Values estimated by a neural network for possibly hypothetical materials (not first-principles results)

We ran ML-r2SCAN+rVV10 on non-crystalline aluminum indium zinc oxide (Al$_{0.38}$In$_{0.32}$Zn$_{0.3}$O$_{1.35}$) (remark: a learned potential made the glass) and found that its ΔE$_f$ is -2.28 eV per atom. We ran ML-r2SCAN+rVV10 on non-crystalline aluminum lanthanum silicon zirconium oxide (Al$_{0.66}$La$_{0.18}$Si$_{0.12}$Zr$_{0.04}$O$_{1.58}$) (remark: a learned potential made the glass) and found that its ΔE$_f$ is -3.33 eV per atom. We ran ML-r2SCAN+rVV10 on non-crystalline Se-Ge-Te-As (34 at.% Ge, 21 at.% Te and 7 at.% As, balance Se) (remark: a learned potential made the glass) and found that its ΔE$_f$ is -0.07 eV per atom. We ran ML-r2SCAN+rVV10 on amorphous Si86Al14 oxynitride with 23% N (remark: a learned potential made the glass) and found that its ΔE$_f$ is -2.47 eV per atom. We ran ML-r2SCAN+rVV10 on non-crystalline C-N-Zr (6 at.% N and 6 at.% Zr, balance C, mass density 2.609 g cm⁻³) (remark: a learned potential made the glass) and found that its ΔE$_f$ is 0.41 eV per atom. We ran ML-r2SCAN+rVV10 on amorphous silicon barium oxynitride (Si0.87Ba0.13O1.16N0.474) (remark: a learned potential made the glass) and found that its ΔE$_f$ is -2.42 eV per atom. When non-crystalline P-Al-O (cation ratio P:Al = 78:22) is calculated with ML-r2SCAN+rVV10 (remark: a learned potential made the glass), the ΔE$_f$ is -2.50 eV per atom. We ran ML-r2SCAN+rVV10 on non-crystalline Se-W-Ga (35 at.% W and 8 at.% Ga, balance Se) (remark: a learned potential made the glass) and found that its ΔE$_f$ is -0.40 eV per atom. When non-crystalline silicon tantalum boron zirconium oxide (Si$_{0.41}$Ta$_{0.21}$B$_{0.19}$Zr$_{0.19}$O$_{2.01}$) is calculated with ML-r2SCAN+rVV10 (remark: a learned potential made the glass), the ΔE$_f$ is -3.00 eV per atom. When a-Zr-Pt-Ta-Cu (25 at.% Pt, 7 at.% Ta and 3 at.% Cu, balance Zr) is calculated with ML-r2SCAN (remark: a learned potential made the glass), the ΔE$_f$ is -0.49 eV per atom. When non-crystalline gallium zinc silicon oxide (Ga$_{0.69}$Zn$_{0.18}$Si$_{0.13}$O$_{1.475}$) is calculated with ML-r2SCAN+rVV10 (remark: a learned potential made the glass), the ΔE$_f$ is -2.08 eV per atom. When non-crystalline Nb$_{18.8}$Hf$_{16.7}$O$_{32.2}$N$_{32.2}$ is calculated with ML-r2SCAN+rVV10 (remark: a learned potential made the glass), the ΔE$_f$ is -2.31 eV per atom.